formula & symmetry & system & method & remark & result \\
\hline
SnTiO4 & No. 109 & chromium on the tin site, growth conditions most conducive to defect formation & ML-r²SCAN with HSE06 band edges & further charges may be stable & defect formation energy ΔH_D,q (q = 0, E_F = E_V) 0.39 eV \\
Co12Zn16YLa8Si3 & No. 12 & - & ML-DFT-r2SCAN & - & density of states at the Fermi energy 0.509 per eV per atom \\
K2FrF3 & No. 139 & - & ML-r²SCAN shifted to the HSE06 gap & - & optical birefringence (λ → ∞) 0.0062 \\
LiNa2Rb3TeO6 & No. 2 & - & ML-DFT-r2SCAN & - & elastic stiffness constant C11 98 GPa \\
orthorhombic perovskite-structured SrSnO3 (001)/Ag (111) interface & - & - & ML-r²SCAN+rVV10 & this method failed a lab check & Young–Dupré contact angle 100 ° \\
Lu4Al2O9 & P21/c & - & ML-DFT-r2SCAN & - & highest phonon frequency ω_max 939 1/cm \\
HZr4S8 & No. 10 & - & ML-DFT-r2SCAN & - & Im ε_inter at ħω = 1.5 eV 0.99 \\
Co2Ca5La4 & No. 10 & - & ML-DFT-r2SCAN & - & reflectance at 450 nm 52.9 % \\
Mg3MoN4 & Pmn21 & - & ML-DFT-r2SCAN & - & maximum ω_LO(Γ) 900 1/cm \\
BiVYPS8 & No. 14 & - & ML-r²SCAN+rVV10 shifted to the HSE06 gap & - & static index of refraction (electronic only) 2.62 \\
dicesium disulfide & No. 189 & evaluated at temperature T = 300 K & ML-r²SCAN+rVV10 & - & percent 4-phonon contribution to τ⁻¹ of heat-carrying phonons 14.1 \\
Ba2MgHgPoMoO9 & No. 1 & - & ML-DFT-r2SCAN & - & net magnetization 0.000 μ_B/atom \\